Compound; Symmetry; System; Functional; Remark; Result
triclinic BeY2TeSe3; P1; antisite Se on the Te sublattice (SeTe), under the most favorable growth conditions for the defect; ML-r²SCAN+rVV10 with HSE06 band edges; further charges may be stable; formation energy with Fermi level in mid gap 0.00 eV
tetragonal LuVO4; I4_1/amd; vanadium-site Cr (Cr_V), under the most favorable growth conditions for the defect; ML-r²SCAN with HSE06 band edges; further charges may be stable; formation energy with Fermi level in mid gap -0.27 eV
rhombohedral Sr2Ga2Ge3S11; R-3; Ge vacancy (VGe), under the most favorable growth conditions for the defect; ML-r²SCAN+rVV10 with HSE06 band edges; further charges may be stable; formation energy with Fermi level in mid gap 1.70 eV
tetragonal CuPdVO6; P-42_1m; vanadium vacancy (Vac_V); an ML model of the study of a defect (r²SCAN, against HSE06's band edges, with one trapped carrier's self-interaction removed); further charges may be stable; defect's formation energy in mid-gap, under the growth that favours it 4.60 eV
CeFe4P12; Im-3; Si on P's site, in the growth that favours it most; ML-r²SCAN with HSE06 band edges; further charges may be stable; formation energy with Fermi level in mid gap 0.68 eV
monoclinic In2Ti2O7; C2/m; Ti-site Nb (NbTi), under the most favorable growth conditions for the defect; ML-r²SCAN with HSE06 band edges; further charges may be stable; formation energy with Fermi level in mid gap -0.24 eV
tetragonal GeSe2; I-42d; interstitial N atom (N_i), under the most favorable growth conditions for the defect; ML-r²SCAN+rVV10 with HSE06 band edges; further charges may be stable; formation energy with Fermi level in mid gap 3.07 eV
rhombohedral Sb2Te3; R-3m; antisite Sb on the Te sublattice (SbTe), under the most favorable growth conditions for the defect; ML-r²SCAN+rVV10 with HSE06 band edges; further charges may be stable; formation energy with Fermi level in mid gap 0.12 eV
monoclinic GaTe; C2/m; interstitial S atom (S_i); an ML model of the study of a defect (r²SCAN+rVV10, against HSE06's band edges); further charges may be stable; defect's formation energy in mid-gap, under the growth that favours it 1.69 eV
Zr2Pt2GaBi; I-42d; interstitial H, in the growth that favours it most; ML-r²SCAN with HSE06 band edges; further charges may be stable; formation energy with Fermi level in mid gap 1.26 eV
monoclinic LuNbO4; C2/c; Lu-site Zr (ZrLu); an ML model of the study of a defect (r²SCAN, against HSE06's band edges); further charges may be stable; defect's formation energy in mid-gap, under the growth that favours it -1.22 eV
monoclinic Dy4Si3S12; P2_1/c; Dy-site Zr (ZrDy), under the most favorable growth conditions for the defect; ML-r²SCAN with HSE06 band edges; further charges may be stable; formation energy with Fermi level in mid gap 0.57 eV